Estimated by a model fitted to DFT

estimated r2SCAN+rVV10 gives CrB-type TaB(010) on top of cubic Mo3Si(100) a work of separation (WoS) of 5.05 J m-2.
estimated r2SCAN+rVV10 predicts that orthorhombic Pd3Te2(010) on top of tetragonal ZrS(001) has a work of separation (WoS) of 0.92 J m-2.
estimated r2SCAN+rVV10 gives cubic Cu3TaS4(110) on top of perovskite PrScO3(100) a work of separation (WoS) of 1.12 J m-2.
estimated r2SCAN+rVV10 predicts that Nb(110) on Sc-ended ScB2(0001) (aluminium diboride structure) (remark: this method has passed no lab check, and failed one on pairs that react) has an interfacial cleavage energy of 3.33 J m-2.